Machine-learning estimates, not calculations

compound  method  remark  work of separation per unit area [J m⁻²]
Fe (110) [Im-3m] on top of InS (010) [Pnnm]  surrogate r2SCAN+rVV10  this method failed a lab check: work of separation  2.88